Estimates, from a fitted model

# ML-estimated total thermal conductivity [W m⁻¹ K⁻¹]; ML-estimated volume per atom V₀ [Å³]; ML-estimated enthalpy of formation [eV/atom]; ML-estimated coefficient of linear thermal expansion [10⁻⁶/K]
TbW3N3O15 | 1.59, 14.2, -1.7, 15
Ag0.9Sn0.1 | 78, 17.6, -0.03, 21
CeSbS2O | 0.91, 21, -1.9, 14
AgAlSi3O8 | 2.07, 13.6, -2.9, 5.1
Ba2NbNO3 | 1.63, 17.0, -2.7, 13
Pt0.04Ni0.96P3 | 11.4, 15.0, -0.33, 9
Sr(RbO)2 | 1.62, 22, -1.9, 21
TlHgAs0.5Bi0.5S3 | 0.334, 25, -0.31, 18
FeN0.2Ge0.8 | 4.43, 12.4, -0.11, 15
Al2Se5 | 1.17, 25, -0.75, 18
YbCr2Bi2 | 3.33, 24, -0.28, 15
RbNdTi2O6 | 1.98, 12.6, -3.3, 10
GeRu3Si7 | 9.4, 14.0, -0.39, 9
copper diiodide | 1.48, 32, -0.23, 23
Ge2GaP3 | 9.0, 21, -0.24, 8
In2Mo3S12 | 2.15, 25, -0.52, 16